Properties predicted by machine learning for possibly hypothetical materials (not simulated directly):

When NaTlMn2F6 [R3] is calculated with ML-r²SCAN+U, the m*_DOS,h is 22.0 mₑ.